Approximate values: calculated results with some random noise added.

Turning to vacancy-assisted diffusion of substitutional Si on Ir sites in fcc iridium, the approximate r2SCAN meta-GGA solute-vacancy binding energy (positive if they attract) amounts to 0.1 eV.
Method: approximate r2SCAN meta-GGA; property: solute-vacancy binding energy (positive if they attract); structure: Ru migration by the vacancy mechanism in Ti (P63/mmc, hcp, on Ti's site, paired with a vacancy of Ti); value: 0.29 eV.
Next is Ta migration by the vacancy mechanism in Ir (Fm-3m, fcc, on Ir's site, paired with a vacancy of Ir), where approximate r2SCAN meta-GGA puts the solute-vacancy binding energy (positive if they attract) at about -0.1 eV.
Our approximate r2SCAN meta-GGA estimate of the solute-vacancy binding energy (positive if they attract) for Mo migration by the vacancy mechanism in Nb (Im-3m, bcc, on Nb's site, paired with a vacancy of Nb) is 0.11 eV.
Method: approximate r2SCAN meta-GGA; property: solute-vacancy binding energy (positive if they attract); structure: vacancy-assisted diffusion of substitutional Mn on W sites in bcc wolfram; value: about 0.15 eV.
